# Machine-learning estimates for materials that may not exist (not calculations)

Im-3m Fe(100)/P42/mnm ZnF2(101) stack by ML-r²SCAN+rVV10 with HSE06 band edges (remark: this method failed a lab check) => φBp 4.72 eV
Pm-3m LaZn(100)/C2/m Al2O3(100) stack by ML-r²SCAN+rVV10 with HSE06 band edges (remark: this method failed a lab check) => φBp 5.25 eV